Learned estimates of DFT results for possibly hypothetical materials (not first-principles results)

We ran ML-HSE06 + SOC on an Al0.8125In0.1875Sb/Ga0.125In0.875Sb heterostructure on In0.25Al0.75Sb(001) (remark: this method failed a lab check) and found that its conduction band lineup (In0.875Ga0.125Sb measured from In0.1875Al0.8125Sb) is -0.83 eV.